Surrogate-model predictions

| Formula | Method | Remark | Work of separation [J/m²] |
|---|---|---|---|
| rhombohedral LiPb (10-11)/marcasite-type OsSb2 (101) | ML-r2SCAN+rVV10 | this method failed a lab check: work of separation | 1.56 |
| cubic RuAl (100)/rhombohedral MgAl2Se4 (0001) | ML-r2SCAN+rVV10 | this method failed a lab check: work of separation | 1.63 |
| face-centered cubic Al (100)/NaCl-type TbAs (100) | ML-r2SCAN+rVV10 | - | 1.37 |
| I4/mcm Ta2Ni(110) on R-3c AlF3(0001) | ML-r2SCAN+rVV10 | this method failed a lab check: work of separation | 1.57 |
| β-Co (100)/monoclinic Cu6Sn5 (100) | ML-r2SCAN+rVV10 | - | 2.85 |
| cubic YPd3 (100)/orthorhombic BiInO3 (110) | ML-r2SCAN+rVV10 | this method failed a lab check: work of separation | 1.72 |
| I-42d AgAlTe2(101) on I41/amd YPO4(100) | ML-r2SCAN+rVV10 | - | 0.49 |
| Fm-3m BaF2(111) on P-3m1 Li2CeP2(0001) | ML-r2SCAN+rVV10 | - | 0.91 |
| trigonal IrGe4 (10-10)/trigonal AgScSe2 (10-12) | ML-r2SCAN+rVV10 | this method failed a lab check: work of separation | 0.97 |
| Fddd BaAu2P4(001) on P42/mnm MgF2(110) | ML-r2SCAN+rVV10 | - | 0.5 |
| bct In (101)/B32 LiGa (110) | ML-r2SCAN+rVV10 | - | 1.07 |
| CaF2-type NiSi2 (111)/orthorhombic Nb5B6 (010) | ML-r2SCAN+rVV10 | - | 4.14 |
| hexagonal ScB2 (10-11)/cubic RuTe2 (110) | ML-r2SCAN+rVV10 | this method failed a lab check: work of separation | 2.32 |
| Fm-3m Cu(100) on P63/mmc NiAs(10-10) | ML-r2SCAN+rVV10 | - | 2.32 |
| hcp Er (10-10)/orthorhombic NbB (010) | ML-r2SCAN+rVV10 | - | 3.47 |
| orthorhombic CaTi2O4 (010)/cubic Si (100) | ML-r2SCAN+rVV10 | this method failed a lab check: work of separation | 2.04 |
| Rh (001) in contact with LaInO3 (010) | ML-r2SCAN+rVV10 | this method failed a lab check: a work of adhesion's change between two substrates | 2.41 |
| Chevrel-phase Mo3Te4 (11-20)/cubic Nb3Al2C (110) | ML-r2SCAN+rVV10 | - | 1.81 |
| Pd (111) in contact with NbSi2 (11−21) | ML-r2SCAN+rVV10 | this method has passed no lab check, and failed one on pairs that react | 4.55 |
| rhombohedral PdCoO2 (0001)/tetragonal TiAl3 (112) | ML-r2SCAN+rVV10 | - | 5.85 |
| fcc Cu (100)/tetragonal Ga2AsP (001) [zincblende (100)] | ML-r2SCAN+rVV10 | this method failed a lab check: work of separation | 1.95 |
| hexagonal NbSi2 (10-10)/hexagonal WN (10-10) | ML-r2SCAN+rVV10 | - | 2.27 |
| Pt3Sn (111) in contact with LiYF4 (112) | ML-r2SCAN+rVV10 | this method failed a lab check: a work of adhesion's change between two substrates | 0.45 |
| hexagonal MoP (10-10)/orthorhombic LaInO3 (100) | ML-r2SCAN+rVV10 | this method failed a lab check: work of separation | 1.36 |